Task: estimate the ML-r2SCAN meta-GGA result for the a-HfSiO4–MoNb interface (remark: a learned potential made the glass; this method failed a lab check).
Answer: Φm,eff 4.1 eV

Q: What does ML-r2SCAN meta-GGA give for the a-HfO2–crystalline W3Al interface, interfacial oxygen 2 nm⁻² (remark: a learned potential made the glass; this method failed a lab check)?
A: The Φm,eff is 4.0 eV.

Task: estimate the ML-r2SCAN meta-GGA result for Ni3Be on amorphous HfO2 (remark: a learned potential made the glass; this method failed a lab check).
Answer: Φm,eff 4.2 eV

Task: estimate the ML-r2SCAN meta-GGA result for the a-SiO2–crystalline W3N interface (remark: a learned potential made the glass; this method failed a lab check).
Answer: Φm,eff 4.5 eV

Task: estimate the ML-r2SCAN meta-GGA result for Mg3Tl on amorphous Al2O3 (remark: a learned potential made the glass; this method failed a lab check).
Answer: Φm,eff 3.4 eV

Q: What does ML-r2SCAN meta-GGA give for the a-ZrO2–crystalline W3TaC4 interface (remark: a learned potential made the glass; this method failed a lab check)?
A: The Φm,eff is 4.0 eV.

Task: estimate the ML-r2SCAN meta-GGA result for the a-Al2O3–crystalline Cu3Ni interface (remark: a learned potential made the glass; this method failed a lab check).
Answer: Φm,eff 4.7 eV

Q: What does ML-r2SCAN meta-GGA give for the a-ZrO2–crystalline NbVN2 interface, interfacial oxygen 7 nm⁻² (remark: a learned potential made the glass; this method failed a lab check)?
A: The Φm,eff is 5.1 eV.

Q: What does ML-r2SCAN meta-GGA give for Al3Ru on amorphous SiO2 (remark: a learned potential made the glass; this method failed a lab check)?
A: The Φm,eff is 3.9 eV.

Task: estimate the ML-r2SCAN meta-GGA result for the a-ZrO2–crystalline VTaN2 interface (remark: a learned potential made the glass; this method failed a lab check).
Answer: Φm,eff 3.6 eV

Task: estimate the ML-r2SCAN meta-GGA result for CrCu on amorphous ZrO2 with 7 O/nm² between them (remark: a learned potential made the glass; this method failed a lab check).
Answer: Φm,eff 4.7 eV

Q: What does ML-r2SCAN meta-GGA give for Zr3Rh on amorphous ZrO2 with 7 O/nm² between them (remark: a learned potential made the glass; this method failed a lab check)?
A: The Φm,eff is 3.6 eV.

Task: estimate the ML-r2SCAN meta-GGA result for the a-HfO2–CoLu interface (remark: a learned potential made the glass; this method failed a lab check).
Answer: Φm,eff 3.4 eV

Q: What does ML-r2SCAN meta-GGA give for crystalline Ta3HfN4 on amorphous HfO2 (remark: a learned potential made the glass; this method failed a lab check)?
A: The Φm,eff is 4.5 eV.

Task: estimate the ML-r2SCAN meta-GGA result for the a-Al2O3–Zn interface (remark: a learned potential made the glass; this method failed a lab check).
Answer: Φm,eff 3.9 eV

Q: What does ML-r2SCAN meta-GGA give for the a-Al2O3–IrW interface (remark: a learned potential made the glass; this method failed a lab check)?
A: The Φm,eff is 4.5 eV.

Task: estimate the ML-r2SCAN meta-GGA result for the a-Al2O3–Ag3Ru interface (remark: a learned potential made the glass; this method failed a lab check).
Answer: Φm,eff 4.2 eV

Q: What does ML-r2SCAN meta-GGA give for SrTi on amorphous HfO2 (remark: a learned potential made the glass; this method failed a lab check)?
A: The Φm,eff is 3.3 eV.

Task: estimate the ML-r2SCAN meta-GGA result for the a-Al2O3–Zr3Ni interface, interfacial oxygen 4.5 nm⁻² (remark: a learned potential made the glass; this method failed a lab check).
Answer: Φm,eff 3.6 eV

Q: What does ML-r2SCAN meta-GGA give for crystalline MoNbN2 on amorphous ZrO2 (remark: a learned potential made the glass; this method failed a lab check)?
A: The Φm,eff is 3.7 eV.

Task: estimate the ML-r2SCAN meta-GGA result for the a-HfSiO4–crystalline Zr3HfN4 interface, interfacial oxygen 4.5 nm⁻² (remark: a learned potential made the glass; this method failed a lab check).
Answer: Φm,eff 4.4 eV

Task: estimate the ML-r2SCAN meta-GGA result for the a-ZrO2–Nb3Ir interface (remark: a learned potential made the glass; this method failed a lab check).
Answer: Φm,eff 3.9 eV

Task: estimate the ML-r2SCAN meta-GGA result for the a-SiO2–crystalline MoTaC2 interface (remark: a learned potential made the glass; this method failed a lab check).
Answer: Φm,eff 4.1 eV

Task: estimate the ML-r2SCAN meta-GGA result for AgPt on amorphous ZrO2 with 4.5 O/nm² between them (remark: a learned potential made the glass; this method failed a lab check).
Answer: Φm,eff 5.7 eV